amorphous SiO2/HfO2 with an oxide layer of 75% Sm and 25% Lu; ML-DFT-r2SCAN (remark: a learned potential made the glass; this method failed a lab check; the HfO2 is largely crystalline); threshold shift -0.431 V
Fr2KI3 (space group P-3m1), K migration by the interstitial mechanism, charge: 1, path: the easiest; ML-r2SCAN+rVV10 on a learned potential's paths; migration barrier 0.27 eV
Cs3PCl6·4H2O (space group Immm); ML-r2SCAN+U; hole mass 7.6 m_e
Na2CoF4 (sodium cobalt fluoride) (space group I4/mmm), (001) surface plane; ML-DFT-r2SCAN; ionization energy 3.86 eV
C5H12O4 (space group I-4), (301) surface plane, from the bulk band edges; ML-DFT-r2SCAN; ionization energy 6.37 eV
Sc3GaO6 (space group R-3); ML-DFT-r2SCAN (remark: without LO-TO splitting); highest zone-center phonon frequency 686 cm-1
Ba5MgBiO2F11 (space group R3m); ML-DFT-HSE06; estimated band gap 5.35 eV
Ca2BO4 (space group P1); ML-DFT-r2SCAN; formation energy -2.86 eV/atom